- P63mc GaN(0001)B on I-42d AgAlS2(101): ML-r2SCAN+rVV10 shortest film–substrate distance 1.80 Å
- R-3c AlF3(0001) on Fd-3m Si(110), fit 2: ML-r2SCAN+rVV10 shortest film–substrate distance 1.70 Å